# Neural-network predictions (not first-principles results)

[ML-r2SCAN] HfTaZr2 (#166): plasma energy in r2SCAN = 4.77 eV
[ML-r2SCAN+rVV10] C18H26N4NiO4 (P-1): hole mass = 14.9 m_e
[ML-RPBE] TbScGe (#139), (110) slab: adsorption energy of H by RPBE = -0.86 eV
[ML-r2SCAN] KGeHf2Te4 (#166), (01-18) slab: work function = 3.84 eV
[ML-r2SCAN] Ca68N3H29 glass (1.900 g/cm3) (remark: a learned potential made the glass): static dielectric constant = 12.2
[ML-r2SCAN] Sr3ZnTiWO9 (#166): static dielectric constant = 50.4
[ML-r2SCAN] Ca3In4O9 (#35), at 300 kelvin: isotopically pure lattice thermal conductivity = 2.46 W/(m K)
[ML-r2SCAN+rVV10, without spin-orbit coupling, over all directions] C2S2 (#91): electron effective mass = 1.24 electron masses
[ML-r2SCAN+rVV10] Rh(SeO3)(OH) (#129): shear modulus = 34.4 GPa
[ML-r2SCAN with HSE06 band edges] Hf5Si3 in contact with c-BN(001) (remark: this method failed a lab check): electron barrier = 3.11 eV
[ML-HSE06] Ge12H8MnN2O4Be (P21/m): predicted band gap = 1.66 eV
[ML-PBEsol] Zr2VCu3 (R-3m), (11-23) surface: work function = 3.98 eV